Estimates, from a fitted model

Columns: ML-estimated forbidden gap [eV]; ML-estimated highest zone-center phonon frequency [cm⁻¹]; ML-estimated formation enthalpy [eV per atom]; ML-estimated coefficient of thermal conductivity [W/(m K)]; ML-estimated atomic volume Ω [Å³]
Cr2Sb3P7O28: 3.09 1252 -2.2 3.86 12.80
BP(TeO4)2: 4.42 1195 -1.8 2.14 12.85
orthorhombic TlSb3P2S8 (Pna21): 2.05 511 -0.33 0.77 25.3
LiNb0.74Ta0.26O3: 3.89 884 -2.8 3.07 10.58
CsBr3: 2.53 234 -1.1 0.390 38.1
cubic CsAl0.22W1.78O6 (Fd-3m): 3.38 1043 -2.4 1.63 15.40
MnSb2WO7: 2.34 859 -1.9 1.59 14.07
Cs2AgBi0.51Sb0.49Br6: 2.15 188 -1.2 0.331 36.0
KGdCdTe3: 1.99 174 -1.2 0.84 34.4
Eu3K2Ge2Se8: 1.88 259 -1.4 0.96 29.3
Cu1.9Ag0.1O: 2.24 617 -0.58 3.84 13.07
BN0.6As0.4: 2.06 1109 -0.62 73 9.46
Na0.6Li2.4Sb: 1.50 375 -0.69 2.86 20.2
K0.6Rb0.4NbSe2O7: 3.86 923 -1.8 1.35 15.83
Cd0.08Hg0.92I2: 2.54 177 -0.37 0.451 40.2
Mg2BaO4: 4.40 708 -2.7 2.69 13.00
GaSe0.66Te0.34: 1.79 302 -0.74 7.6 26.2
Ti0.7Si0.3O2: 3.37 1022 -3.2 4.89 11.23
K2CrSe0.4O3.6: 2.64 865 -2.0 1.59 16.97
EuSeS2: 1.26 383 -1.3 2.22 23.1
Cd2GeSe4: 1.83 279 -0.56 1.35 26.4
SnTe1.84S0.16: 0.46 238 -0.25 0.81 31.4
Ho0.44Y0.56Ni0.92Sb: 0.13 208 -1.0 2.15 20.9
Na3Ho0.95Yb0.05Si2O7: 5.57 1014 -3.0 2.36 13.35